Formula; Space group; System; Functional; Remark; Result
amorphous Hf0.78Al0.2Si0.02O1.267N0.422; -; -; ML-r2SCAN; a learned potential made the glass; total dielectric constant (electronic + ionic) 19
Nb-Au compound NbAu; Pmma, orthorhombic; -; ML-PBEsol; -; electrical resistivity at 300 K 19 μΩ cm
η′-Cu6Sn5(001) on top of cubic NaBr(100); -; -; ML-r2SCAN+rVV10; this method failed a lab check; interfacial work of separation 0.3 J/m^2
amorphous 44ZrO2-27ZnO-20SiO2-9TiO2 (mol%); -; -; ML-r2SCAN+rVV10; a learned potential made the glass; gravimetric density 4.7 g cm⁻³
InAs0.1875P0.8125/ZnSe0.8125Te0.1875 on InP(110); -; -; ML-HSE06 + spin-orbit coupling; this method failed a lab check; valence band offset ΔEv (positive if lower in ZnSe0.8125Te0.1875) 0.3 eV
amorphous 48.4Al2O3-15.6Y2O3-21.3SrO-14.8MgO (mol%); -; -; an ML model of a learned potential; -; specific mass 3.6 g cm⁻³
Ni-Zr-Zn compound NiZr2Zn; P4/mmm, tetragonal; (210) slab; ML-RPBE; -; RPBE adsorption energy of H -0.8 eV
amorphous Si0.8La0.14B0.06O1.382N0.345; -; -; ML-r2SCAN with HSE06's shift; "a learned potential made the glass; this method failed a lab check"; estimated E_Tauc 5.6 eV
C5H5N9; P-1, triclinic; -; ML-r2SCAN; -; mean linear CTE at 300 K 24 ppm/K
CrGe2H2Li2O10Pb; P-1, triclinic; -; ML-r2SCAN+U; -; estimated energy gap 2.0 eV
ZnCdS (Zn content 81.25%)/In0.6875Al0.1875Ga0.125As0.5P0.5 interface, coherently strained to (001)-oriented AlAs0.375Sb0.625; -; -; ML-HSE06 + spin-orbit coupling; this method failed a lab check; valence band offset ΔEv (positive if lower in In0.6875Al0.1875Ga0.125As0.5P0.5) -0.8 eV
amorphous 55In2O3-40.3ZnO-4.7ZrO2 (mol%); -; -; ML-r2SCAN+rVV10; a learned potential made the glass; gravimetric density 6.6 g cm⁻³